trigonal SrPtSeO6 (P312) by ML-DFT-r2SCAN => elastic constant C12 117 GPa